{"formula": "Ba4GeSe2", "sg": "I-42d", "xc": "ML-HSE06", "predicted band gap [eV]": 1.0}
{"formula": "Pd2CoCl6 (palladium cobalt chloride)", "sg": "C2/m, #12", "xc": "ML-HSE06", "predicted band gap [eV]": 2.3}
{"formula": "Ba6Sc2Te3O18", "sg": "Immm", "xc": "ML-HSE06", "predicted band gap [eV]": 4.5}
{"formula": "H16RhC21Cl7", "sg": "C2, #5", "xc": "ML-HSE06", "predicted band gap [eV]": 2.3}
{"formula": "MgZrSe3 (magnesium zirconium selenide)", "sg": "Pnma, #62", "xc": "ML-HSE06", "predicted band gap [eV]": 1.3}
{"formula": "Fr2RbRh3F12 (francium rubidium rhodium fluoride)", "sg": "R-3m, #166", "xc": "ML-HSE06", "predicted band gap [eV]": 3.2}
{"formula": "Be5In4Te4Se7", "sg": "P-6m2, #187", "xc": "ML-HSE06", "predicted band gap [eV]": 1.5}
{"formula": "KAgSc2O4 (potassium silver scandium oxide)", "sg": "P-3m1, #164", "xc": "ML-HSE06", "predicted band gap [eV]": 4.1}